Estimates, from a fitted model

For each compound: ML-estimated average volume per atom [Å³]; ML-estimated polycrystalline shear modulus [gigapascals]
RuB3Rh4 is 10.87 100
Na6MoN4 (P42/nmc) is 15.12 27
ZnSe0.9S0.1O4 is 12.52 33
InIr7 is 14.72 170
K2CdH12Se2S14 is 18.44 6.4
Al9Ru3Si is 14.83 80
YSbCu2 is 18.49 42
CeB3C15N9F15 is 14.98 6.0